Estimates for ideal, clean interfaces

When I-4 Ni3P(110) on I-42d CuAlTe2(001) is calculated with estimated r²SCAN+rVV10 (remark: this method failed a lab check: work of separation), the interface separation energy is 0.6 J m-2.